Surrogate-model predictions

1. film of cubic TiN(100) on orthorhombic InBr(010): ML-predicted r2SCAN+rVV10 (remark: this method failed a lab check: work of separation) work per unit area to separate the interface into two free surfaces 0.52 J/m2